Machine-learning estimates for possibly hypothetical materials (not calculations).

When Fm-3m Mg2Ge(111) on Ia-3 Y2O3(110) is calculated with ML-r²SCAN+rVV10 with HSE06 band edges, the valence band offset ΔE$_{v}$ (positive if lower in Y$_{2}$O$_{3}$) is 4.3 eV.
When NbRuSb(110) on Si(110), fit 3 is calculated with ML-r²SCAN+rVV10 with HSE06 band edges, the valence band offset ΔE$_{v}$ (positive if lower in Si) is -0.1 eV.
When Pmc21 ScAlN2(010) [wurtzite (10-10)] on R-3m RbLaSe2(10-14) is calculated with ML-r²SCAN+rVV10 with HSE06 band edges, the valence band offset ΔE$_{v}$ (positive if lower in RbLaSe$_{2}$) is 0.1 eV.
When GdVO$_{4}$(100) on RbN$_{3}$(100) is calculated with ML-r²SCAN+rVV10 with HSE06 band edges (remark: 4f levels left out), the valence band offset ΔE$_{v}$ (positive if lower in RbN$_{3}$) is -1.4 eV.
We ran ML-r²SCAN+rVV10 with HSE06 band edges on ScPtSb(110) on orthorhombic SrZrO$_{3}$(010) and found that its valence band offset ΔE$_{v}$ (positive if lower in SrZrO$_{3}$) is 4.2 eV.
When R-3 BaSnF6(10-10) on P-3m1 MgBr2(0001) is calculated with ML-r²SCAN+rVV10 with HSE06 band edges, the valence band offset ΔE$_{v}$ (positive if lower in MgBr$_{2}$) is -3.2 eV.
We ran ML-r²SCAN+rVV10 with HSE06 band edges on P-4m2 InGaAs2(100) [zincblende (110)] on Fd-3m Gd2Ti2O7(100) (remark: 4f levels left out) and found that its valence band offset ΔE$_{v}$ (positive if lower in Gd$_{2}$Ti$_{2}$O$_{7}$) is 3.2 eV.
When Ba$_{3}$MgNb$_{2}$O$_{9}$(11$\bar{2}$0) on Ba$_{3}$P$_{2}$O$_{8}$(0001) is calculated with ML-r²SCAN+rVV10 with HSE06 band edges, the valence band offset ΔE$_{v}$ (positive if lower in Ba$_{3}$P$_{2}$O$_{8}$) is -0.2 eV.
When Li$_{3}$As(0001) on CaMg$_{2}$Sb$_{2}$(0001), fit 2 is calculated with ML-r²SCAN+rVV10 with HSE06 band edges, the valence band offset ΔE$_{v}$ (positive if lower in CaMg$_{2}$Sb$_{2}$) is -0.4 eV.
We ran ML-r²SCAN+rVV10 with HSE06 band edges on I4/mmm Ca2ZnN2(110) on Fm-3m HfO2(110) and found that its valence band offset ΔE$_{v}$ (positive if lower in HfO$_{2}$) is 1.7 eV.
We ran ML-r²SCAN+rVV10 with HSE06 band edges on BeO(10$\bar{1}$0) on SrBi$_{2}$Ta$_{2}$O$_{9}$(100) and found that its valence band offset ΔE$_{v}$ (positive if lower in SrBi$_{2}$Ta$_{2}$O$_{9}$) is -0.2 eV.
When BP(110) on PdP$_{2}$O$_{6}$(210) is calculated with ML-r²SCAN+rVV10 with HSE06 band edges, the valence band offset ΔE$_{v}$ (positive if lower in PdP$_{2}$O$_{6}$) is 0.9 eV.
When Immm RbO(011) on R-3m RbSmO2(10-14) is calculated with ML-r²SCAN+rVV10 with HSE06 band edges (remark: 4f levels left out), the valence band offset ΔE$_{v}$ (positive if lower in RbSmO$_{2}$) is 1.3 eV.
We ran ML-r²SCAN+rVV10 with HSE06 band edges on MgTa$_{2}$O$_{6}$(100) on hexagonal MoTe$_{2}$(0001) and found that its valence band offset ΔE$_{v}$ (positive if lower in MoTe$_{2}$) is -3.5 eV.
When Cs2PtCl6(100) [Fm-3m]/GdNbO4(010) [C2/c] is calculated with ML-r²SCAN+rVV10 with HSE06 band edges (remark: 4f levels left out), the valence band offset ΔE$_{v}$ (positive if lower in GdNbO$_{4}$) is 1.2 eV.
When R-3 CaPtF6(01-12) on P63mc AlN(11-20) is calculated with ML-r²SCAN+rVV10 with HSE06 band edges, the valence band offset ΔE$_{v}$ (positive if lower in AlN) is -1.7 eV.
When P63mc CdSe(10-10) on Fd-3m CoCr2O4(100) is calculated with ML-r²SCAN+rVV10 with HSE06 band edges, the valence band offset ΔE$_{v}$ (positive if lower in CoCr$_{2}$O$_{4}$) is 0.7 eV.
We ran ML-r²SCAN+rVV10 with HSE06 band edges on FeP$_{2}$(010) on Cu$_{3}$VS$_{4}$(110) and found that its valence band offset ΔE$_{v}$ (positive if lower in Cu$_{3}$VS$_{4}$) is -0.3 eV.
When Na$_{2}$Te(110) on Ga$_{2}$AsP(100) [zincblende (110)] is calculated with ML-r²SCAN+rVV10 with HSE06 band edges, the valence band offset ΔE$_{v}$ (positive if lower in Ga$_{2}$AsP) is -1.0 eV.
We ran ML-r²SCAN+rVV10 with HSE06 band edges on BeO(11$\bar{2}$0) on Ag$_{2}$ZnSnS$_{4}$(001) and found that its valence band offset ΔE$_{v}$ (positive if lower in Ag$_{2}$ZnSnS$_{4}$) is -3.5 eV.
We ran ML-r²SCAN+rVV10 with HSE06 band edges on MgO(100) on Sr$_{3}$V$_{2}$O$_{8}$(01$\bar{1}$2) and found that its valence band offset ΔE$_{v}$ (positive if lower in Sr$_{3}$V$_{2}$O$_{8}$) is 1.3 eV.
When TeO$_{3}$(10$\bar{1}$1) on Y$_{6}$WO$_{12}$(10$\bar{1}$1), fit 2 is calculated with ML-r²SCAN+rVV10 with HSE06 band edges, the valence band offset ΔE$_{v}$ (positive if lower in Y$_{6}$WO$_{12}$) is -0.9 eV.
We ran ML-r²SCAN+rVV10 with HSE06 band edges on P21/m ZrSe3(001) on P-3m1 Sm2O2S(01-11) (remark: 4f levels left out) and found that its valence band offset ΔE$_{v}$ (positive if lower in Sm$_{2}$O$_{2}$S) is 0.0 eV.
We ran ML-r²SCAN+rVV10 with HSE06 band edges on K$_{2}$PtS$_{2}$(011) on Sb$_{2}$Te$_{3}$(0001) and found that its valence band offset ΔE$_{v}$ (positive if lower in Sb$_{2}$Te$_{3}$) is 0.0 eV.
When MgCN$_{2}$(11$\bar{2}$0) on MgO(100) is calculated with ML-r²SCAN+rVV10 with HSE06 band edges, the valence band offset ΔE$_{v}$ (positive if lower in MgO) is 0.8 eV.
When AgAlSe$_{2}$(101) on MgO(100), fit 2 is calculated with ML-r²SCAN+rVV10 with HSE06 band edges, the valence band offset ΔE$_{v}$ (positive if lower in MgO) is 1.7 eV.
When ZrS$_{2}$(0001) on BaHI(001) is calculated with ML-r²SCAN+rVV10 with HSE06 band edges, the valence band offset ΔE$_{v}$ (positive if lower in BaHI) is -0.7 eV.
When MgF$_{2}$(100) on MoSe$_{2}$(0001) is calculated with ML-r²SCAN+rVV10 with HSE06 band edges, the valence band offset ΔE$_{v}$ (positive if lower in MoSe$_{2}$) is -6.0 eV.
When Xe(100) on Zn$_{2}$SnO$_{4}$(001) [spinel (100)] is calculated with ML-r²SCAN+rVV10 with HSE06 band edges, the valence band offset ΔE$_{v}$ (positive if lower in Zn$_{2}$SnO$_{4}$) is -1.6 eV.
When F-43m GaAs(110) on F-43m ZnS(100) is calculated with ML-r²SCAN+rVV10 with HSE06 band edges, the valence band offset ΔE$_{v}$ (positive if lower in ZnS) is 1.4 eV.
We ran ML-r²SCAN+rVV10 with HSE06 band edges on ZnWO$_{4}$(110) on cubic CsPbBr$_{3}$(110) and found that its valence band offset ΔE$_{v}$ (positive if lower in CsPbBr$_{3}$) is -3.4 eV.
We ran ML-r²SCAN+rVV10 with HSE06 band edges on LuPO$_{4}$(110) on HoAuSn(110) (remark: 4f levels left out) and found that its valence band offset ΔE$_{v}$ (positive if lower in HoAuSn) is -5.3 eV.